# Machine-learning estimates for real and hypothetical materials

[ML-r²SCAN] La5Zn4In in P-4c2: 450 nm reflectance = 60.7 %
[ML-r²SCAN] HoCo4Te4Rh9 in P-6m2: 450 nm reflectance = 55.2 %
[ML-r²SCAN] ordered PdGe0.5Si0.5 in Pmc21: 450 nm reflectance = 52.8 %
[ML-r²SCAN+rVV10] SrZnAs2 in P4/mmm: 450 nm reflectance = 29.7 %
[ML-r²SCAN] HoCr2Si2 in I4/mmm: 450 nm reflectance = 48.2 %
[ML-r²SCAN] HfZrZnCuSn in P3m1: 450 nm reflectance = 46.0 %
[ML-r²SCAN] Sc10Mn3Ga10Ir in P42/mmc: 450 nm reflectance = 49.4 %
[ML-r²SCAN] Sr2Zn3Al in Cm: 450 nm reflectance = 58.3 %